CdIn2Cu2Pd3 (space group I-4); ML-r²SCAN; predicted band gap 0.0 eV